Ba2CuScO4 (Cm) by ML-r²SCAN => r2SCAN electronic dielectric constant 4.26
strontium niobium oxide (SrNb$_2$O$_6$) (Pbcn), at T = 300 K by ML-r2SCAN+U => monoisotopic lattice thermal conductivity 3.4 W/mK
amorphous titanium barium tungsten silicon oxide (Ba/(Ti+Ba+W+Si) = 0.3, W/(Ti+Ba+W+Si) = 0.18, Si/(Ti+Ba+W+Si) = 0.07) by ML-r2SCAN+rVV10 (remark: a learned potential made the glass) => energy of formation ΔE$_f$ -3.12 eV per atom
a-HfSiON (34.6 at.% Hf, 3 at.% Si, 36.8 at.% O and 25.6 at.% N) by ML-r2SCAN+rVV10 (remark: a learned potential made the glass) => energy of formation ΔE$_f$ -2.81 eV per atom
CaLu2VTe4 (P4/mmm), (112) surface by ML-RPBE => nitrogen adsorption energy calculated with the RPBE functional -0.46 eV
Y$_3$Al$_8$In$_3$W$_4$Au$_{12}$ (P3) by ML-r²SCAN => bulk modulus K 126 GPa
intermetallic CaLa$_5$Sn$_3$ (Ia$\bar{3}$d) by ML-r²SCAN => formation energy from the elements -0.72 eV per atom
P63/mmc GaS(0001) on P212121 BaGeO3(001) by ML-r2SCAN+rVV10 (remark: this method failed a lab check) => ideal work of separation (W$_{sep}$) 0.27 J/m2
Nb$_3$Au$_2$/Ge (110) contact by ML-r²SCAN => specific interfacial energy 0.54 J/m2
Fd-3m TiW(110) [bcc (110)] on Pnma MoO3(100) by ML-r2SCAN+rVV10 (remark: this method failed a lab check) => ideal work of separation (W$_{sep}$) 4.09 J/m2
calcium erbium telluride (CaErTe$_2$) (R$\bar{3}$m) by ML-r²SCAN => electron-phonon resistivity at 300 K 34.4 uOhm cm
AlGaFe10Sb2 (R-3m) by ML-r²SCAN => bulk modulus K 125 GPa